compound	symmetry	functional	Im ε_inter at ħω = 0.75 eV
La4Ta3Al7Ni	R3m	ML-r2SCAN	54
Ti4GaGe7	I-4m2	ML-r2SCAN	35.7
Nd3Y3Mg23	R3m	ML-r2SCAN	63
LaZrTaV3Ir2	I-4m2	ML-r2SCAN	51